Predictions of a model fitted to DFT.

According to ML-r2SCAN meta-GGA, a (20-25)-oriented surface of FeRh3Sm2 [R-3m] has a work function of 3.3 eV.
At the ML-r2SCAN meta-GGA level, EuIn2 [I41/amd] shows a predicted band gap of 0.0 eV.
According to ML-r2SCAN meta-GGA, the (10-14) surface of Mn2Rh3Sb [P-3m1] has a surface energy of 1.6 J/m².
At the ML-r2SCAN meta-GGA level, the (10-11) surface of HoZr2C2N [P-6m2] shows a surface energy of 2.1 J/m².
At the ML-r2SCAN meta-GGA level, DyGe2Pt2 [P4/nmm] shows a shear modulus of 25 GPa.
At the ML-r2SCAN+U level, CoMnO2 [P1] (T = 300 K) shows an isotopically pure lattice thermal conductivity of 6 W/(m K).
At the ML-r2SCAN meta-GGA level, a-Fe47Co36Cr17 (at.%) (remark: a learned potential made the glass) shows a formation energy of 0.2 eV/atom.
At the ML-r2SCAN+rVV10 with HSE06 band edges level, Ta2C(01-11)/GeAsSe(001) (remark: this method failed a lab check) shows an electron barrier of 1.2 eV.
At the ML-HSE06 hybrid DFT level, AcLaN7V3 [I-4] shows a predicted band gap of 2.3 eV.
According to ML-r2SCAN+rVV10, bilayer Ta2Te3 (remark: this method failed a lab check) has a work of separation of 0.35 J/m².
At the ML model of the study of adsorption in HSE06 (starting from r2SCAN's structures) level, a (1 1 0)-oriented surface of RhZr4 [Im-3m] shows an adsorption energy of F by HSE06 of -2.7 eV.
At the ML-r2SCAN meta-GGA level, GeLi3Rh2 [P-3m1] shows a plasma frequency of 5.2 eV.
At the ML-r2SCAN meta-GGA level, melt-quenched amorphous Al2O3–Y2O3–HfO2–TiO2 (35.5 mol% Al2O3, 29.8 mol% Y2O3, 19.8 mol% HfO2, 14.9 mol% TiO2) (remark: a learned potential made the glass) shows a static dielectric constant of 15.
At the ML-r2SCAN+rVV10 level, BaTiF6(11-20)/WN(0001) (remark: this method failed a lab check) shows a work of separation of 1.1 J/m².
At the ML-DD-RSH-CAM level, O vacancy in Sr2InTaO6 [Fm-3m] (remark: further charges may be stable) shows a transition level above valence band (+1/0) of 4.1 eV.
According to ML-r2SCAN meta-GGA, a (21-30)-oriented surface of CHfPdTi [P63mc] has a work function of 3.7 eV.
According to ML-HSE06 with spin–orbit coupling, the InAsSb (Sb content 6.25%)/AlSb interface, (001) orientation, at the in-plane lattice constant of InP (remark: this method failed a lab check) has an electron barrier from the first layer into the second of 1.0 eV.
According to ML-r2SCAN with HSE06 band edges, Hg on Ge's site in BaHgGeSe4 [Ama2] (in the growth that favours it most) (remark: further charges may be stable) has a formation energy with Fermi level in mid gap of 1.3 eV.
At the ML-r2SCAN meta-GGA level, a (10-10)-oriented surface of BiNO4 [P31m] shows an ionization potential of 7.3 eV.
According to ML-r2SCAN meta-GGA, C12H17ClO3 [P-1] has a static permittivity of 3.7.
According to ML-RPBE, a (1 1 1)-oriented surface of CeCu2Zn [Fm-3m] has an adsorption energy of H by RPBE of -0.4 eV.
According to ML-r2SCAN+rVV10, Pb2RaO2Cl2 [C2/m] has a hole mass of 2.8 m_e.
According to ML-r2SCAN meta-GGA, Hg solute in Al at 750 K has a free energy of segregation to grain boundaries of -0.4 eV.
According to ML-r2SCAN meta-GGA, a (2 1 3)-oriented surface of Ge7Sb16TiZn8 [I-4] has a surface energy of 0.6 J/m².